At the ML-r2SCAN level, hexagonal Pt3Y2Ge (P-62c) shows an imaginary part of the dielectric constant due to interband transitions at 0.75 eV of 43.1.
According to ML-r2SCAN, Ba10Cu2Pd7Au9 (P63/mmc) has an imaginary part of the dielectric constant due to interband transitions at 0.75 eV of 28.5.
According to ML-r2SCAN, rhombohedral Mn6Co8As4Ru27 (R3m) has a −Re(ε)/Im(ε) at a wavelength of 633 nm of 0.19.
According to ML-r2SCAN, hexagonal AuTi4Si2S (P-6m2) has a universal anisotropy index (5G_V/GR + KV/KR − 6) of 0.80.